Surrogate-model predictions

estimated r²SCAN+rVV10 gives hexagonal WN(0001)/rhombohedral Bi4Te3(10-14) (remark: this method failed a lab check: work of separation) a work of separation per unit area of 2.54 J/m2. estimated r²SCAN+rVV10 predicts that hexagonal NiAs(10-10)/cubic BeSe(110) (remark: this method failed a lab check: work of separation) has a work of separation per unit area of 0.97 J/m2. estimated r²SCAN+rVV10 gives orthorhombic PtGe2(110)/cubic Rh(100) a work of separation per unit area of 3.85 J/m2. estimated r²SCAN+rVV10 predicts that hexagonal Co(0001)/hexagonal AuSn(10-11) has a work of separation per unit area of 2.84 J/m2. estimated r²SCAN+rVV10 predicts that cubic TbMg(110)/rhombohedral CuInO2(01-12) (remark: this method failed a lab check: work of separation) has a work of separation per unit area of 3.02 J/m2. estimated r²SCAN+rVV10 gives cubic ErAs(100)/tetragonal Si3Ge(210) [diamond structure (310)] (remark: this method failed a lab check: work of separation) a work of separation per unit area of 1.24 J/m2. estimated r²SCAN+rVV10 predicts that cubic LiZn(111)/trigonal MgI2(0001) (remark: this method failed a lab check: work of separation) has a work of separation per unit area of 0.3 J/m2. estimated r²SCAN+rVV10 predicts that monoclinic ZrTe3(001)/hexagonal TiB2(0001) has a work of separation per unit area of 2.75 J/m2. estimated r²SCAN+rVV10 gives hexagonal PbI2(0001)/cubic BeS(111)B a work of separation per unit area of 0.26 J/m2. estimated r²SCAN+rVV10 gives R-3m B6O(0001) on F-43m BN(111)B a work of separation per unit area of 4.36 J/m2. estimated r²SCAN+rVV10 predicts that Sc(0001) on Na2O(110) (antifluorite structure) (remark: this method failed a lab check: a work of adhesion's change between two substrates) has an interface separation energy of 2.11 J/m2. estimated r²SCAN+rVV10 predicts that cubic GaSb(111)A/rhombohedral Ca2AsI(0001) has a work of separation per unit area of 0.5 J/m2. estimated r²SCAN+rVV10 predicts that cubic TiTc(100)/W(100) [Im-3m] has a work of separation per unit area of 8.88 J/m2. estimated r²SCAN+rVV10 predicts that P63/mmc V2AlC(10-10) on Fd-3m LuRh2(110) has a work of separation per unit area of 3.14 J/m2. estimated r²SCAN+rVV10 gives cubic Nb(110)/cubic VIr3(111) a work of separation per unit area of 5.42 J/m2. estimated r²SCAN+rVV10 predicts that Pbcn Mo2C(010) on Cmcm YGe(010) has a work of separation per unit area of 3.13 J/m2.